# Values estimated by a neural network for known or invented materials

We ran ML-r2SCAN+rVV10 on Y3SbS4I4 (space group Pnma) and found that its predicted minimum direct band gap is 2.43 eV.
When IrI₂F (space group P6₃/mmc) is calculated with ML-r2SCAN+rVV10 shifted to the HSE06 gap, the α_direct at λ = 589 nm is 0.0 per μm.
We ran ML-DFT-r2SCAN on double perovskite WMgCa₂O₆ and found that its vibrational free energy at 298 K is 42 meV per atom.
We ran ML-r2SCAN and r2SCAN+rVV10 on Al₂CaCl₈ (space group I4₁/acd) and found that its real part of the refractive index is 1.585.
We ran ML-DFT-r2SCAN on Pd₄ZrHf₂As₄ (space group Pm) and found that its DOS at the Fermi level is 0.094 per eV per atom.
We ran ML-DFT-r2SCAN on La2AuSn (space group Amm2) and found that its elastic modulus (E) is 67 GPa.
We ran ML-r2SCAN+rVV10 shifted to the HSE06 gap on C21H17ClFN3O2 (space group P1) and found that its Abbe no. is 21.2.
When CaSbF₆ (space group R3̄) is calculated with ML-r2SCAN and HSE06, the combined IR intensity of all vibrational modes is 2482 km/mol.